Output of a DFT surrogate for possibly hypothetical materials (not simulated directly).

formula; space group; theory; mean sound speed [km/s]
orthorhombic Ga3Ir2La; Cmcm; ML-DFT-r2SCAN; 2.38
orthorhombic Al2Ag5Mg; Pnnm; ML-DFT-r2SCAN; 2.25
tetragonal GaZnPt2La; I-4m2; ML-DFT-r2SCAN; 1.45
monoclinic Bi3AlMn2S8; C2/m; ML-r2SCAN+rVV10; 2.29
orthorhombic IrNiCa2Si4; Amm2; ML-DFT-r2SCAN; 3.50
Ti4AlGaSn2; P-6m2; ML-DFT-r2SCAN; 3.64
monoclinic Mn4Hf3Si9P; C2/m; ML-DFT-r2SCAN; 4.43
tetragonal AlPdBa2; P4/mmm; ML-DFT-r2SCAN; 1.48
monoclinic Sr2BO3Cl; P21/c; ML-DFT-r2SCAN; 3.05
monoclinic TiZnAsP; Cc; ML-DFT-r2SCAN; 3.34
orthorhombic Pt5Mg2Sb; Pbam; ML-DFT-r2SCAN; 2.14
tetragonal FeCr8Si3; P42/mmc; ML-DFT-r2SCAN; 5.28
tetragonal Pd2LaSi2; I4/mmm; ML-DFT-r2SCAN; 3.15
orthorhombic Cu7Th2; Pbam; ML-DFT-r2SCAN; 2.14
rhombohedral Sc8SiAs4S3; R-3m; ML-DFT-r2SCAN; 4.32
Tm5Mn4Fe; P4/mmm; ML-DFT-r2SCAN; 2.22
cubic Au3Nd3P4; I-43d; ML-r2SCAN+rVV10; 2.48
monoclinic Au5Pd12Al2La3Sr4; C2/m; ML-DFT-r2SCAN; 2.00
SrMn3Nb6P4; P-3m1; ML-DFT-r2SCAN; 3.69
hexagonal Gd5CaAs3; P63/mcm; ML-DFT-r2SCAN; 2.43
Bi7WSi8O28; P1; ML-DFT-r2SCAN; 2.75
tetragonal InPd5N2; I4/mmm; ML-r2SCAN+rVV10; 2.42
Ta6VAu; Cmmm; ML-DFT-r2SCAN; 2.28
tetragonal PtAgPu5S5; I4/mmm; ML-DFT-r2SCAN; 2.17
BaTiTeO6; P312; ML-DFT-r2SCAN; 3.24
cubic AuRbBr3; Pm-3m; ML-r2SCAN+rVV10; 1.64
F3CuAl3Ge2; P-62m; ML-DFT-r2SCAN; 2.65
ThCo9Si2; I41/amd; ML-DFT-r2SCAN; 3.07
Pr3ZrCr8; R3m; ML-DFT-r2SCAN; 2.11
tetragonal Ga2In4CdSe8S2; P4/mmm; ML-DFT-r2SCAN; 2.29
trigonal Au4Zn4Ti3Ta3C4; P-3m1; ML-DFT-r2SCAN; 2.70
orthorhombic InTi6B4; Cmcm; ML-DFT-r2SCAN; 5.31